Machine-learning estimates, not calculations

1. RuO2(110) covered by Ag(001): ML-predicted r2SCAN+rVV10 (remark: this method has passed no lab check, and failed one on pairs that react) ideal work of separation 1.53 J m-2
2. Pm-3m SrHg(110) on P212121 BaSiO3(001): ML-predicted r2SCAN+rVV10 (remark: this method failed a lab check: work of separation) ideal work of separation 0.93 J m-2
3. half-Heusler NdPdBi(110)/tetragonal Si3Ge(112) [diamond structure (110)] interface: ML-predicted r2SCAN+rVV10 ideal work of separation 1.86 J m-2
4. P4132 Mo3Al2C(100) on I4/mmm Pt2Si(101): ML-predicted r2SCAN+rVV10 ideal work of separation 3.26 J m-2
5. fcc Al(100)/tetragonal MgH2(110) interface: ML-predicted r2SCAN+rVV10 (remark: this method failed a lab check: work of separation) ideal work of separation 0.67 J m-2
6. Pt(001) on BaO(110) (rock salt structure): ML-predicted r2SCAN+rVV10 (remark: this method failed a lab check: a work of adhesion's change between two substrates) ideal work of separation 1.62 J m-2
7. P63/mmc Tl(0001) on P-6m2 TaN(10-11): ML-predicted r2SCAN+rVV10 ideal work of separation 2.17 J m-2
8. orthorhombic Ge2ON2(010)/hexagonal MoTe2(0001) interface: ML-predicted r2SCAN+rVV10 ideal work of separation 0.29 J m-2
9. ThO2(110) covered by Be(0001): ML-predicted r2SCAN+rVV10 (remark: this method failed a lab check: a work of adhesion's change between two substrates) ideal work of separation 0.96 J m-2
10. BaO-terminated BaZrO3(001) covered by Cu3Au(111): ML-predicted r2SCAN+rVV10 (remark: this method failed a lab check: a work of adhesion's change between two substrates) ideal work of separation 0.93 J m-2
11. Pm-3m YbIn(110) on Fd-3m ZrW2(110): ML-predicted r2SCAN+rVV10 ideal work of separation 3.22 J m-2
12. orthorhombic InPO4(011)/orthorhombic InGaN2(010) [wurtzite (10-10)] interface: ML-predicted r2SCAN+rVV10 ideal work of separation 1.59 J m-2
13. monoclinic TaSb2(10-1)/orthorhombic LaGaO3(110) interface: ML-predicted r2SCAN+rVV10 (remark: this method failed a lab check: work of separation) ideal work of separation 0.66 J m-2
14. fcc Ag(100)/tetragonal TiSb2(110) interface: ML-predicted r2SCAN+rVV10 ideal work of separation 1.71 J m-2
15. I4/mmm Mn2Au(110) on Cmcm YGe3(010): ML-predicted r2SCAN+rVV10 ideal work of separation 2.46 J m-2
16. cubic ScSb(100)/tetragonal Ba2CaWO6(110) interface: ML-predicted r2SCAN+rVV10 (remark: this method failed a lab check: work of separation) ideal work of separation 1.4 J m-2